Estimates, from a fitted model

# ML-estimated bulk modulus [GPa]; ML-estimated linear expansion coefficient [10⁻⁶/K]; ML-estimated highest phonon frequency [cm-1]
Ti-Ga-Rh compound Ti6GaRh5: 181 9.9 300
Lu2Mg3O12Si3: 146 7.3 1000
Eu0.99Gd0.01Ni3Ge0.48 (europium gadolinium nickel germanide) (space group Pm-3m, No. 221): 106 13.7 260
ORh: 232 7.1 460
H2O2Sr: 31.8 14.1 3900
Cl11MgNaReZn2: 20.5 22.9 400
Ni2Mo3C0.89N0.11: 320 8.1 590
Sc0.8In0.2Sb (scandium indium antimonide): 63 13.3 230
LiZrS2 (lithium zirconium sulfide): 71 17.8 370
NaSrNi2F7 (sodium strontium nickel fluoride): 71 17.7 550
Sc0.95Al0.05F3: 67 -2.4 560
Sr2Mn3O8 (strontium manganese oxide): 128 8.5 660
CrCoRh: 207 11.6 260
Ba3CrH4I2O7: 38.9 18.4 2500
HfRh2Si2: 201 8.7 500
GeH10N5: 20.6 22.6 3600
Zr0.9Hf2.1GeO8: 228 5.6 770
Cu3Fe8S9Te3: 59 10.5 380
Gd3Co5O12 (gadolinium cobalt oxide) (space group Ia-3d, No. 230): 181 8.2 720
ErITe4: 24.7 17.0 180
Sb2Pt5: 193 11.1 200
KYb2Mn3O11 (potassium ytterbium manganese oxide): 84 10.4 840
Ba0.92Ni4Sb7.11Sn4.89 (space group Im-3): 84 13.4 210
Hf0.91Zr0.09C (hafnium zirconium carbide): 240 7.1 580